| formula | symmetry | system | theory | remark | result |
|---|---|---|---|---|---|
| Ca14Ga6SnN4 | P63/m | neutral N vacancy, N-rich | ML-r2SCAN | - | formation energy 2.7 eV |
| Cd2ZnK18P6Se3 | P212121 | - | ML-HSE06 | - | predicted energy gap 1.6 eV |
| PuAg2O4 | P2/m | interstitial Pu | ML-HSE06 | further charges may be stable | (+1/0) level relative to the valence band maximum 1.6 eV |
| PtInCdLa5O12 | P21/c | La-on-Pt antisite defect | ML-r2SCAN with HSE06 band edges | further charges may be stable | (0/-1) level relative to the valence band maximum 0.6 eV |
| a-Nb0.7Ba0.3O2.05 on a single-layer MoS2 substrate | - | - | ML-r2SCAN with hybrid band edges | a learned potential made the glass; this method failed a lab check | conduction band step from MoS2 to Nb0.7Ba0.3O2.05 1.7 eV |
| ScSbS3 | Pnma | temperature: 300 | ML-r2SCAN+rVV10 | - | Tr(κL)/3 of the isotopically pure material at room temperature (BTE, r2SCAN functional) 2.7 W/(m K) |
| MgSe0.6875S0.3125/In0.3125Al0.6875As0.125Sb0.875 heterojunction, pseudomorphic on GaSb(001) | - | - | ML-HSE06+SOC | this method failed a lab check | valence band step from In0.3125Al0.6875As0.125Sb0.875 to MgS0.3125Se0.6875 -2.2 eV |
| VTl6Br8 | Fm-3m | - | ML-r2SCAN+U+rVV10 and HSE06 | - | ε(0) 12 |
| amorphous (ZrO2)0.586(TiO2)0.366(Bi2O3)0.047 | - | - | ML-r2SCAN | a learned potential made the glass | dielectric constant κ (static) 26 |
| Na3YB2O6 | I4mm | - | ML-HSE06 | - | optical permittivity ε_opt 2.5 |
| GaZnN2(0001) surface | P-3m1 | - | ML-RPBE | - | RPBE ΔE_ads(*N) 2.2 eV |
| MgP4 | Pnma | Mg-site vacancy, at the allowed chemical potentials that minimize its formation energy | ML-r2SCAN with HSE06 band edges | further charges may be stable | defect formation energy at mid-gap 1.6 eV |
| V2AlC/InAs(100) stack | - | - | ML-r2SCAN | - | specific interface energy γi 0.6 J m⁻² |
| Ti5Mn5Ga8Cu2 | P4/mmm | - | ML-r2SCAN | - | incompressibility 107 GPa |
| ordered Al0.125In0.5Ga0.375AgTeS(001) surface | P-1 | - | ML-r2SCAN+rVV10 | - | surface energy 0.4 J m⁻² |
| P3121 Se(10-10) with a C2/m CoGe(001) overlayer | - | - | ML-r2SCAN+rVV10 with HSE06 band edges | this method failed a lab check | electron barrier height 1.1 eV |